{"compound": "calcium indium nitride (Ca3InN3)", "space_group": "P21/c, No. 14", "method": "ML-r²SCAN", "electronic contribution to the dielectric constant from r2SCAN": 6.11}
{"compound": "V3Al on amorphous ZrO2 with 4.5 O/nm² between them", "method": "ML-r²SCAN", "remark": "a learned potential made the glass", "rigid work of separation [J m-2]": 3.16}
{"compound": "potassium aluminum hydride (K2AlH7)", "space_group": "C2/c, No. 15", "method": "ML-HSE06", "predicted VBM–CBM gap [eV]": 4.21}
{"compound": "LaGdOS2", "space_group": "P21/m", "system": "(001) surface", "method": "ML-r²SCAN+rVV10", "γ_surf [J m-2]": 0.75}